Note: every value here is a machine-learned estimate of the named method's result; none was calculated or measured. Some random noise has been added.

What does ML-estimated r2SCAN give for the relaxed work of separation (impurity left on the energetically preferred surface) of YVO4(100) (zircon structure) covered first with 7.9 atoms of N per square nanometre and then with Re(0001) (remark: not checked against measurements)? 0.7 J/m2.
The ML-estimated HSE06 total binding energy (energy released on assembling the neutral cluster from isolated neutral defects) for a dopant-vacancy complex of composition S3SeV in Si is 11.0 eV.
Checked the ML-estimated HSE06 neutral binding energy (referenced to the two isolated neutral defects, positive if pairing is favoured) for rutile GeO2 containing one P atom in place of a host O atom and a single As atom replacing O as nearest neighbours and got about 1.4 eV.
Entry for one P atom in place of a host Si atom at the boundary between Si(111) and a film of YSb (remark: an idealized interface): ML-estimated r2SCAN segregation energy (minimum dopant energy over interface sites minus its energy within the semiconductor) = -1.8 eV.
ML-estimated HSE06 predicts the neutral-state binding energy for one Ru atom in place of a host Si atom as a nearest neighbour of one Al atom in an interstitial position in SiGe, ordered as zinc blende (the real alloy is random) to be about 2.7 eV.
When a single Ru atom replacing Si and the Sn-on-Si substitution side by side in SiGe, ordered as zinc blende (the real alloy is random) is treated with ML-estimated HSE06, the neutral-pair binding energy (positive when the pair is more stable than its separate neutral parts) is -0.1 eV.
The ML-estimated r2SCAN number for the bulk-to-interface transfer energy (dopant energy at the best interface site minus that in the semiconductor) of a substitutional Te atom in the interfacial region of AuSn (relaxed from COD 1510301)/Si(001) (remark: an idealized interface) is -2.01 eV.
ML-estimated HSE06 binding energy (energy released when two neutral defects form a neutral pair) for SiGe with interstitial Sc sitting right next to Au on the Si sublattice: 2.1 eV.
